# A fitted model's guesses for known or invented materials

| Compound | Space group | Method | R_min at the reflectivity dip [%] |
|---|---|---|---|
| Sc2Co4InGe3 | P-4m2 | ML-DFT (r2SCAN) | 43.6 |
| Nd5Am5Se4S4 | R-3m | ML-DFT (r2SCAN) | 21.4 |
| La15Sb5Pt6Rh10 | Amm2 | ML-DFT (r2SCAN) | 44.4 |
| Hf16Al8Mo3Pt2 | C2/m | ML-DFT (r2SCAN) | 50.1 |
| Sr2Rh4AuAs3 | P-4m2 | ML-DFT (r2SCAN) | 46.1 |
| CaNi2Al3 | Cmcm | ML-DFT (r2SCAN) | 42.9 |
| TiRu2Pd | P4/mmm | ML-DFT (r2SCAN) | 62.8 |
| RhPdAl2 | P4/mmm | ML-DFT (r2SCAN) | 29.5 |